At the ML-r2SCAN + spin-orbit coupling level, C13H17F3OS in P-1 shows a conduction spin splitting coefficient α of 0.0000 eV Å. At the ML-r2SCAN + spin-orbit coupling level, Zn2SiTe4 in I-42m shows a conduction spin splitting coefficient α of 0.1403 eV Å. At the ML-r2SCAN + spin-orbit coupling level, Rb2SClF5 in P21/c shows a conduction spin splitting coefficient α of 0.0000 eV Å. At the ML-r2SCAN + spin-orbit coupling level, SrZrSiO5 in C2/c shows a conduction spin splitting coefficient α of 0.0000 eV Å. According to ML-r2SCAN + spin-orbit coupling, Ba3Hf2TiSiO10 in P-1 has a conduction spin splitting coefficient α of 0.0000 eV Å. According to ML-r2SCAN + spin-orbit coupling, C13H8BrPt2NO in P-1 has a conduction spin splitting coefficient α of 0.0000 eV Å. According to ML-r2SCAN + spin-orbit coupling, LuZnB5O10 in P21/c has a conduction spin splitting coefficient α of 0.0000 eV Å. At the ML-r2SCAN + spin-orbit coupling level, Ce3Y4Ga2O15 in C2221 shows a conduction spin splitting coefficient α of 0.0565 eV Å. At the ML-r2SCAN + spin-orbit coupling level, Pb2MgBr6 in C2/m shows a conduction spin splitting coefficient α of 0.0000 eV Å. According to ML-r2SCAN + spin-orbit coupling, WOCl4 in I4 has a conduction spin splitting coefficient α of 0.1406 eV Å. At the ML-r2SCAN + spin-orbit coupling level, IrO2N2 in R-3m shows a conduction spin splitting coefficient α of 0.0000 eV Å. At the ML-r2SCAN + spin-orbit coupling level, C20H24CoN14O4 in P-1 shows a conduction spin splitting coefficient α of 0.0000 eV Å. According to ML-r2SCAN + spin-orbit coupling, Bi3SbS6 in P21/m has a conduction spin splitting coefficient α of 0.0000 eV Å. At the ML-r2SCAN + spin-orbit coupling level, CaGa25SnAs27 in R3m shows a conduction spin splitting coefficient α of 0.0896 eV Å. At the ML-r2SCAN + spin-orbit coupling level, YOF in P21/c shows a conduction spin splitting coefficient α of 0.0000 eV Å. At the ML-r2SCAN + spin-orbit coupling level, Rb2CdP2S6 in P21/c shows a conduction spin splitting coefficient α of 0.0000 eV Å. According to ML-r2SCAN + spin-orbit coupling, K2LiAlH6 in P-3m1 has a conduction spin splitting coefficient α of 0.0000 eV Å. According to ML-r2SCAN + spin-orbit coupling, SrPbZn2F8 in I-4 has a conduction spin splitting coefficient α of 0.1823 eV Å. At the ML-r2SCAN + spin-orbit coupling level, Rb2Ac2Ti3O10 in I4/mmm shows a conduction spin splitting coefficient α of 0.0000 eV Å. At the ML-r2SCAN + spin-orbit coupling level, Ba3BiO3Cl3 in Pnma shows a conduction spin splitting coefficient α of 0.0000 eV Å. According to ML-r2SCAN + spin-orbit coupling, AlBrF4 in C2/c has a conduction spin splitting coefficient α of 0.0000 eV Å. At the ML-r2SCAN + spin-orbit coupling level, BiCuO2 in C2/m shows a conduction spin splitting coefficient α of 0.0000 eV Å. According to ML-r2SCAN + spin-orbit coupling, Fr2W2O7 in P21/c has a conduction spin splitting coefficient α of 0.0000 eV Å. At the ML-r2SCAN + spin-orbit coupling level, LaSbO4 in I41/a shows a conduction spin splitting coefficient α of 0.0000 eV Å. According to ML-r2SCAN + spin-orbit coupling, LiNb3O8 in P21/c has a conduction spin splitting coefficient α of 0.0000 eV Å. According to ML-r2SCAN + spin-orbit coupling, Cs2KC6Cl9 in P63/m has a conduction spin splitting coefficient α of 0.0000 eV Å. According to ML-r2SCAN + spin-orbit coupling, Mg3Ni3B4O12 in R3 has a conduction spin splitting coefficient α of 0.0639 eV Å. According to ML-r2SCAN + spin-orbit coupling, Ra2ThPdO6 in Fm-3m has a conduction spin splitting coefficient α of 0.0000 eV Å. According to ML-r2SCAN + spin-orbit coupling, CsLiTiSe3 in P21/m has a conduction spin splitting coefficient α of 0.0000 eV Å. According to ML-r2SCAN + spin-orbit coupling, SmCuPtS3 in Pc has a conduction spin splitting coefficient α of 0.2320 eV Å. According to ML-r2SCAN + spin-orbit coupling, KBiGeTe4 in P21/c has a conduction spin splitting coefficient α of 0.0000 eV Å. According to ML-r2SCAN + spin-orbit coupling, Cd3W3Se3O14 in Pnma has a conduction spin splitting coefficient α of 0.0000 eV Å.